Machine-learning estimates, not calculations

When a complex of F at a C site and a Sc_C substitution in 4H-SiC is calculated with ML-predicted HSE06, the fixed-charge binding energy for F_C(+1) + Sc_C(-1) → F_C–Sc_C(0) is 1.98 eV.
When a vacancy on the O sublattice next to Cu at an interstitial site in low quartz (SiO2) is calculated with ML-HSE06, the defect-pair binding energy for v_O(+2) + Cu_i(+2) → v_O–Cu_i(+4) is -2.41 eV.